Estimated by a model fitted to DFT

* SiC (P63mc), vacancy-mediated Re diffusion, 4H, on C's site, paired with a vacancy of C, charge +1: estimated r2SCAN rate-limiting migration barrier 4.94 eV
* AlAs (F-43m), diffusing Br interstitials with charge -1, zinc-blende: surrogate HSE06 migration energy 1.13 eV